Calculated results with some random noise added

Task: estimate the approximate HSE06 hybrid DFT result for a C–vacancy defect pair (CSi–VN) in beta-silicon nitride (remark: C_Si–v_N can rearrange into a lower defect).
Answer: E$_{bind}$ (positive if bound) for C$_{Si}^{0}$ + V$_{N}^{0}$ -> (C$_{Si}$–V$_{N}$)$^{0}$ 2.3 eV

Q: What does approximate HSE06 hybrid DFT give for a N–Si defect pair (NO–SiGe) in rutile germanium dioxide (space group P4$_{2}$/mnm) (remark: N_O–Si_Ge(+5) may not be converged; N_O(+5) can rearrange into a lower defect; N_O(+5) may not be converged; the host may rearrange around N_O(+5))?
A: The E$_{bind}$ (positive if bound) for N$_{O}^{+5}$ + Si$_{Ge}^{0}$ -> (N$_{O}$–Si$_{Ge}$)$^{+5}$ is 1.9 eV.

Q: What does approximate HSE06 hybrid DFT give for a Cl–In defect pair (ClO–InGa) in beta-gallium oxide?
A: The E$_{bind}$ (positive if bound) for Fermi level at the host's own trapped hole's level is -0.13 eV.

Task: estimate the approximate HSE06 hybrid DFT result for a vacancy of F next to a vacancy of F in CaF2 (space group Fm-3m).
Answer: E$_{bind}$ (positive if bound) for V$_{F}^{0}$ + V$_{F}^{0}$ -> (V$_{F}$–V$_{F}$)$^{0}$ 0.55 eV